Machine-learning estimates, not calculations

Crystal & Theory & Remark & Ideal work of separation [J/m^2] \\
\hline
BaSnF₆(101̄0) covered by RbCl(100) & surrogate r2SCAN+rVV10 & - & 0.26 \\
I41/amd YSi2(103) on P63/mmc Ru(0001) & surrogate r2SCAN+rVV10 & - & 3.73 \\
orthorhombic TcP$_3$ (100)/antiperovskite K$_3$OI (100) & surrogate r2SCAN+rVV10 & - & 0.74 \\
Bi (0001) on top of LaPO$_4$ (010) & surrogate r2SCAN+rVV10 & this method failed a lab check: a work of adhesion's change between two substrates & 0.31 \\
hexagonal Dy (10$\bar{1}$1)/monoclinic Co$_2$Al$_9$ (101) & surrogate r2SCAN+rVV10 & - & 2.93 \\
cubic Ir (100)/hexagonal Ru (10$\bar{1}$0) & surrogate r2SCAN+rVV10 & - & 6.27 \\
cubic RuAl (110)/C40 TaGe$_2$ (10$\bar{1}$1) & surrogate r2SCAN+rVV10 & - & 3.41 \\
orthorhombic CuTe (001)/cubic LuMg (110) & surrogate r2SCAN+rVV10 & - & 1.82 \\
L21 Co$_2$FeGa (111)/β-BaO$_2$H$_2$ (001) & surrogate r2SCAN+rVV10 & this method failed a lab check: work of separation & 1.25 \\
cubic BaMoO$_3$ (100)/cubic Laves phase YPt$_2$ (100) & surrogate r2SCAN+rVV10 & - & 2.68 \\
orthorhombic ScGe (010)/cubic SrPd$_2$ (110) & surrogate r2SCAN+rVV10 & - & 2.53 \\
rhombohedral SrZrN$_2$ (10$\bar{1}$4)/monoclinic Al$_2$Ge$_2$O$_7$ (110) & surrogate r2SCAN+rVV10 & - & 1.5 \\
P63/mmc Co(0001) on Pnma Ru4Si3(010) & surrogate r2SCAN+rVV10 & - & 4.38 \\
C2/m Gd3BiO3(100) on F-43m GaAs(110) & surrogate r2SCAN+rVV10 & - & 1.18 \\
cubic LuRh$_2$ (100)/cubic CaF$_2$ (110) & surrogate r2SCAN+rVV10 & this method failed a lab check: work of separation & 1.27 \\
Zr (0001) on top of ReB$_2$ (11$\bar{2}$0) & surrogate r2SCAN+rVV10 & this method has passed no lab check, and failed one on pairs that react & 5.28 \\
Fm-3m YH2(111) on C2/m AlNbO4(20-1) & surrogate r2SCAN+rVV10 & this method failed a lab check: work of separation & 0.63 \\
trigonal PtSe$_2$ (0001)/L21 Co$_2$FeSi (110) & surrogate r2SCAN+rVV10 & - & 1.44 \\
C15 PrMg$_2$ (111)/cubic BaS (100) & surrogate r2SCAN+rVV10 & this method failed a lab check: work of separation & 0.7 \\
Re (0001) on top of TaN-terminated ε-TaN-structured TaN (0001) & surrogate r2SCAN+rVV10 & this method has passed no lab check, and failed one on pairs that react & 3.42 \\
tetragonal TiGa$_3$ (112)/CsCl-type HoHg (110) & surrogate r2SCAN+rVV10 & - & 2.32 \\
tetragonal Hf$_3$Si$_2$ (100)/α-Pt$_2$Si (101) & surrogate r2SCAN+rVV10 & - & 3.79 \\
cubic TiC (100)/cubic Mg$_2$Ge (111) & surrogate r2SCAN+rVV10 & this method failed a lab check: work of separation & 1.23 \\
orthorhombic CuTe (001)/tetragonal Ti$_4$O$_5$ (101) & surrogate r2SCAN+rVV10 & - & 2.13 \\